Estimated by a model fitted to DFT

compound; functional; remark; work of separation [J/m²]
P63/mmc Ru(0001) on R3m NiS(11-20); ML-r²SCAN+rVV10; -; 2.9
PtSi(011) [Pnma] with a RuO2(101) [P42/mnm] overlayer; ML-r²SCAN+rVV10; -; 2.3
Fm-3m ScB12(110) on Fm-3m Ag(111); ML-r²SCAN+rVV10; -; 2.3
CoF2(100) [P42/mnm] with a MgSe2(100) [Pa-3] overlayer; ML-r²SCAN+rVV10; -; 1
GeAsSe(001) [Pnna] with a Ni2Si(100) [Pnma] overlayer; ML-r²SCAN+rVV10; this method failed a lab check: work of separation; 1.2
WSi2(101) [I4/mmm] with a Ti5Si3(10-11) [P63/mcm] overlayer; ML-r²SCAN+rVV10; -; 3.7
NiS(10-11) [R3m] with a Sn(100) [I41/amd] overlayer; ML-r²SCAN+rVV10; -; 1.3
Hf2S(10-12) [P63/mmc] with a PdCoO2(01-12) [R-3m] overlayer; ML-r²SCAN+rVV10; -; 3.9
Fm-3m PrH2(111) on C2/m CuAl(001); ML-r²SCAN+rVV10; -; 1.9
I4/mcm Ni2B(110) on P4/mmm FePt(101); ML-r²SCAN+rVV10; -; 3.6
SrCaSi(100) [Pnma] with a Ti3O(0001) [P-31c] overlayer; ML-r²SCAN+rVV10; this method failed a lab check: work of separation; 1.2
Fm-3m TiN(100) on P21/c XeF3(11-1); ML-r²SCAN+rVV10; this method failed a lab check: work of separation; 5.2
HoRh(111) [Pm-3m] with a Ru(0001) [P63/mmc] overlayer; ML-r²SCAN+rVV10; -; 3.8
BN(0001) [P63/mmc] with a Cs(111) [Im-3m] overlayer; ML-r²SCAN+rVV10; this method failed a lab check: work of separation; 0.2
Zn(0001) [P63/mmc] with a Mo2GaC(10-10) [P63/mmc] overlayer; ML-r²SCAN+rVV10; -; 1.9
Nb4AlC3(0001) [P63/mmc] with a HfH2(112) [I4/mmm] overlayer; ML-r²SCAN+rVV10; -; 2.9